LiCdScF6 (lithium cadmium scandium fluoride) (space group P-31c) was studied in ML-r2SCAN, where its m_e* in the ab plane equals 0.70 m₀. Within ML-r2SCAN+rVV10, LiKTl2Cl8 (lithium potassium thallium chloride) (space group I-4) is found to have a m_e* in the ab plane of 0.70 m₀. PaSbS4 (space group I41/a) was studied in ML-r2SCAN+U, where its m_e* in the ab plane equals 7.5 m₀. ZnScTmO4 (zinc scandium thulium oxide) (space group R3m) was studied in ML-r2SCAN, where its m_e* in the ab plane equals 0.45 m₀. KSrBr3 (potassium strontium bromide) (space group R-3) was studied in ML-r2SCAN+rVV10, where its m_e* in the ab plane equals 0.39 m₀. Within ML-r2SCAN, AcSc(BO3)2 (space group R-3) is found to have a m_e* in the ab plane of 2.32 m₀. Sn(SeO3)2 (space group R3) was studied in ML-r2SCAN+rVV10, where its m_e* in the ab plane equals 1.05 m₀. TlLaPa2O8 (thallium lanthanum protactinium oxide) (space group I-4) was studied in ML-r2SCAN, where its m_e* in the ab plane equals 1.04 m₀.